# Approximate values from a learned model (not calculations)

Calculations on the (0 1 1) face of orthorhombic BaYScO4 in Pnma (from the bulk band edges) with ML-r²SCAN yield an ionization potential (IP) of 4.19 eV.